Approximate values from a learned model for known or invented materials (not calculations).

Task: estimate the ML-r2SCAN+rVV10 and r2SCAN result for Mg2Cd3TeS4 [I-4m2].
Answer: elastic constant (C44) 22.7 GPa

Q: What does ML-r2SCAN+rVV10 give for P63/mmc Co(0001) on P4/mmm AgAu(101)?
A: The contact potential is 0.14 eV.

Q: What does ML-r2SCAN give for Ba₂MnPt₃Zn₄ [Pm]?
A: The interband ε2 (1.25 eV) is 27.9.

Task: estimate the ML-r2SCAN result for Ag₄Co₄NiRhZr₂ [F4̄3m].
Answer: resistivity times mean free path 21.0 ×10⁻¹⁶ Ω m²

Q: What does ML-HSE06 give for O₅TaV [P4/n]?
A: The electronic polarisability is 12.0 Å³ per formula unit.

Q: What does ML-r2SCAN give for TeSO4 [Cc]?
A: The mean phonon frequency is 390 cm-1.

Task: estimate the ML-r2SCAN result for MoPdZr₆ [I4/mmm].
Answer: mean sound speed 2.69 km/s

Q: What does ML-r2SCAN give for Hf₂La₂O₇ [Fd3̄m]?
A: The elastic constant (C44) is 92.5 GPa.

Task: estimate the ML-r2SCAN result for the (010) surface of Ti2IrAu2 [Cmmm].
Answer: tensile surface stress averaged over directions 1.87 N/m

Q: What does ML-r2SCAN give for Cr6NiGaN2 [Fm-3m]?
A: The reflectance (450 nm) is 48.0 %.

Q: What does ML-r2SCAN+rVV10 give for germanium-antimony-tellurium glass (23 at.% Ge, 30 at.% Sb and 47 at.% Te) (remark: a learned potential made the glass)?
A: The mean bond length is 2.805 Å.

Task: estimate the ML-r2SCAN result for Sr2InGe2 [P4/mbm].
Answer: mean sound speed 2.64 km/s